# Learned estimates of DFT results for possibly hypothetical materials

With ML-r2SCAN, we obtain for yttrium iridium germanide (Y4Ir7Ge6) (Im-3m) a figure of merit ρ_0λ of 28.5 ×10⁻¹⁶ Ω m². Calculations on cadmium ruthenium oxide (CdRu2O6) (Pbam) with ML-r²SCAN shifted to the HSE06 gap yield a long-wavelength index of refraction of 3.37. Calculations on RbAg2ReBr8 (P-1) with ML-r²SCAN+rVV10 yield a density of 5.24 g/cm3. Calculations on Sr4VSnN2 (Amm2) with ML-r²SCAN+rVV10 yield a R at λ = 650 nm of 39.1 %.